Machine-learning estimates, not calculations

ML-HSE06 gives the Te_O-N_i pair in ferroelectric orthorhombic HfO2 a binding energy for E_F pinned at the conduction band's bottom of 0.4 eV.